# Predictions of a model fitted to DFT for possibly hypothetical materials

triclinic Sr2CrN3 (P-1, no. 2), P_N, at the chemical potential limit most favorable to the defect by ML-r²SCAN with HSE06 band edges (remark: further charges may be stable) → ΔHf (EF = E_VBM + Eg/2) 1.55 eV
PSbO5 (R3m), (11-20) surface by ML-r2SCAN → E_vac − E_VBM 8.80 eV